Provenance: each value below was estimated by a machine-learned model emulating the named method, and none was calculated or measured. Some random noise has been added.

For the pair stabilization energy (energy saved by combining two neutral defects into a neutral complex) of a single N interstitial and a single Cl interstitial on neighbouring sites in zinc-blende ZnS, ML-estimated HSE06 yields 1.94 eV.
If ML-estimated HSE06 is used for the nearest-neighbour pair of a single Pt atom replacing W and one Ru atom in place of a host W atom in WSe2 (P63/mmc), the resulting neutral complex binding energy is about 0.9 eV.
Turning to an overlayer of La(001) on A-type sesquioxide-type La2O3(0001) with 1 ML of O at the buried interface (remark: this method failed a lab check: a work of adhesion's change between two substrates), the ML-estimated r2SCAN+rVV10 work of adhesion (energy per area to part the interface into relaxed surfaces, leaving the impurity where the energy is lower) amounts to about 1.7 J/m².
The short answer is that the ML-estimated HSE06 defect-pair binding energy for zinc-blende AlAs containing interstitial Ta and Ru at an interstitial site as nearest neighbours (remark: all defects neutral) is 1.4 eV.
Evaluating the pair dissociation energy (energy needed to split the neutral pair into isolated neutral defects) for a defect pair in crystalline InGaZnO4, with Ga and Zn ordered in rows with the In vacancy next to the Co_i defect with ML-estimated HSE06 gives 7.6 eV.
With exchange and correlation described by ML-estimated HSE06, the neutral-state binding energy for a complex of the Si_S substitutional defect and the H-on-S substitution at nearest-neighbour separation in monolayer WS2 is 0.6 eV.
The predicted neutral-pair binding energy (positive when the pair is more stable than its separate neutral parts) for one H atom in place of a host O atom next to an interstitial W atom in HfSiO4 (I41/amd), using ML-estimated HSE06, is about 3.2 eV.
The predicted interstitial trapping energy for N at an interstitial site trapped by the ZnV cluster in Si (remark: all defects neutral), using ML-estimated HSE06, is 4.35 eV.
The separation energy per unit area (after relaxation, impurity kept on the side that minimizes the energy) that ML-estimated r2SCAN+rVV10 assigns to the interface between Au(001) and rutile-type ZnF2(110) containing 7.7 B atoms per square nanometre (remark: this method failed a lab check: a work of adhesion's change between two substrates) is 0.52 J/m2.
Modelling one C atom in place of a host Mo atom and the S monovacancy on neighbouring sites in monolayer MoS2 (remark: all defects neutral) with ML-estimated HSE06, one finds that the binding energy is 2.5 eV.
The ML-estimated HSE06 pair dissociation energy (energy needed to split the neutral pair into isolated neutral defects) for Sn at a site normally held by Ge directly beside Mg at a site normally held by Si in SiGe, ordered as zinc blende (the real alloy is random) is 0.0 eV.
This section concerns the Zr_Ge substitutional defect with the Mn-on-Si substitution as its nearest neighbour in SiGe, ordered as zinc blende (the real alloy is random), whose pair stabilization energy (energy saved by combining two neutral defects into a neutral complex) in ML-estimated HSE06 is 1.9 eV.
Property: film-substrate work of separation (including relaxation, with the impurity remaining on the surface where it is more stable); system: Ti-ended TiB2(0001) (aluminium diboride structure) coated with Mo(110), with C at 0.78 monolayer coverage at the boundary (remark: this method has passed no lab check, and failed one on pairs that react); ML-estimated r2SCAN+rVV10 value: 5.7 J/m².
